Estimates, from a fitted model

For each compound: ML-estimated fundamental gap [electron volts]; ML-estimated Debye temperature [kelvin]
La1.19Bi0.81S3 is 1.21 251
Sc2ZnTe4 is 0.59 210
BaSc6TeSe9 is 1.11 271
Mn6CoS8 is 1.65 324
EuMnO6P is 2.33 449
La2Ga0.297In0.033SbS5 is 1.86 258
PdCr2Se4 is 0.56 232
BiAg6S4Te2Au2 is 0.70 132